# Surrogate-model predictions

[ML-r2SCAN+rVV10 and r2SCAN] ordered Mg0.5Zn0.5Te in Cm: size of hydrostatic d = 0.27 pC/N
[ML-r2SCAN] Ca2SrGeS4 in I-42m: size of hydrostatic d = 0.38 pC/N
[ML-r2SCAN+rVV10 and r2SCAN] Ga2RaGeS6 in P1: size of hydrostatic d = 6.76 pC/N
[ML-r2SCAN+rVV10 and r2SCAN] BeMgTe2 in Cm: size of hydrostatic d = 0.46 pC/N
[ML-r2SCAN] Y3NaSiTe7 in P63: size of hydrostatic d = 16.73 pC/N
[ML-r2SCAN] Sn4La4Rb5O16F in I-4: size of hydrostatic d = 0.00 pC/N
[ML-r2SCAN+U and HSE06] Fe4CaSrF16 in C2: size of hydrostatic d = 0.86 pC/N
[ML-r2SCAN+U and HSE06] cobalt(III) phosphate in I41md: size of hydrostatic d = 0.53 pC/N
[ML-r2SCAN] Al2Cu2TeS3 in C2: size of hydrostatic d = 0.42 pC/N
[ML-r2SCAN+rVV10 and r2SCAN] TbRbSiS4 in P212121: size of hydrostatic d = 0.05 pC/N
[ML-r2SCAN and HSE06] AgBiCu2F8 in I422: size of hydrostatic d = 0.01 pC/N
[ML-r2SCAN+rVV10 and r2SCAN] Ga5ZnAl3Te2Se11 in C2: size of hydrostatic d = 0.37 pC/N
[ML-r2SCAN] Y3Zn2CrSi2Se8 in P1: size of hydrostatic d = 5.12 pC/N
[ML-r2SCAN+rVV10 and r2SCAN] C12H16NiS8 in P-4: size of hydrostatic d = 0.34 pC/N
[ML-r2SCAN+rVV10 and r2SCAN] CdSb2 in I4122: size of hydrostatic d = 0.00 pC/N
[ML-r2SCAN+rVV10 and r2SCAN] MgZnSe2 in P-4m2: size of hydrostatic d = 0.05 pC/N